Approximate values from a learned model for materials that may not exist (not calculations).

With ML-r²SCAN with spin–orbit coupling, we obtain for SrHfH6 in P2/c a CB spin-splitting coefficient α of 0.0000 eV Å.